Surrogate-model predictions for possibly hypothetical materials (not calculations).

With ML-HSE, we obtain for W2Cd4MgK2O12 (P2_1, #4) an estimated band gap of 3.71 eV.
With ML-HSE, we obtain for Al3ScAc2Te3 (Aem2, #39) an estimated band gap of 0.00 eV.
Calculations on Ca2BaAs4 (Pnma, #62) with ML-HSE yield an estimated band gap of 0.77 eV.
With ML-HSE, we obtain for ZrRb2SeS2 (Cmcm, #63) an estimated band gap of 2.43 eV.
With ML-HSE, we obtain for C9H9N3O5 (P-1) an estimated band gap of 3.05 eV.
With ML-HSE, we obtain for Hf2CaO2N2 (R-3m, #166) an estimated band gap of 3.28 eV.
With ML-HSE, we obtain for Rh3Ti5La3Ba3O22 (P-1, #2) an estimated band gap of 2.54 eV.
With ML-GW (G₀W₀@r²SCAN), we obtain for Sb2S3 (P2_1/c, #14) an estimated band gap of 2.60 eV.
Calculations on perovskite VNdO3 with ML-HSE (remark: 4f levels left out) yield an estimated band gap of 2.54 eV.
Calculations on AlNb2Eu2BO11 (P-6m2, #187) with ML-HSE yield an estimated band gap of 2.74 eV.
Calculations on HfLa2AgSe5 (Pmm2, #25) with ML-HSE yield an estimated band gap of 0.00 eV.
With ML-PBE0, we obtain for SnZn7Ca8O16 (Cm, #8) an estimated band gap of 2.97 eV.
Calculations on B20H22CaO4 (P-1, #2) with ML-HSE yield an estimated band gap of 5.83 eV.
Calculations on C7H9FO2 (C2/c) with ML-HSE yield an estimated band gap of 5.22 eV.
Calculations on Ti3B2 (Cmmm, #65) with ML-HSE yield an estimated band gap of 0.00 eV.
With ML-G0W0 with spin-orbit coupling, we obtain for Al4CdSb4S (Cm, #8) an estimated band gap of 1.69 eV.